ML-r2SCAN meta-GGA gives the Au1 In1 Ni2(210) surface (P4/mmm) an E_vac − E_F of 4.48 eV.

ML-r2SCAN+rVV10 gives Al1 P4 Sr4 (P42/nmc) a formation energy of -1.19 eV per atom.

ML-r2SCAN+rVV10 gives the Co2 Ga1 Nb1(110) surface (Fm-3m) a γ_surf of 2.66 J/m2.

ML-r2SCAN+rVV10 with HSE06 band edges predicts that a PdTe2 contact to 1L WSSe (S side down) (remark: this method failed a lab check) has a Schottky barrier height for electrons of 0.77 eV.

ML-r2SCAN meta-GGA predicts that NiP3 on CdSe(0001) has a γ_int of 0.88 J/m2.

ML-r2SCAN meta-GGA predicts that a La3Ir/amorphous SiO2 gate stack (remark: a learned potential made the glass; this method failed a lab check) has a Φ_m,eff of 3.02 eV.

ML-r2SCAN meta-GGA gives TiAl2 on F-terminated diamond(110) a γ_int of -3.16 J/m2.

ML-r2SCAN+rVV10 gives Cd1 Os2 Sb2 Te1 (P63mc) a formation energy of 0.15 eV per atom.

ML-r2SCAN meta-GGA predicts that Au3 In9 Ni4 P2 Sc2 Si6 (P3m1) has a predicted VBM–CBM gap of 0.00 eV.

ML-r2SCAN+rVV10 predicts that the orthorhombic Si2N2O (110)/hexagonal CdO (11-20) interface (remark: this method failed a lab check) has a work per unit area to separate the interface into two free surfaces of 1.93 J/m2.

ML-r2SCAN meta-GGA predicts that a-FeCoBC (atomic ratio Fe:Co:B:C = 57:20:12:11) (remark: a learned potential made the glass) has a mass density of 7.54 g/cc.

ML-HSE06 on a learned potential's paths gives Te vacancy hopping in As1 Sb1 Te3 (R3m) (ion charge: 3, path: the easiest) a migration energy barrier of 0.86 eV.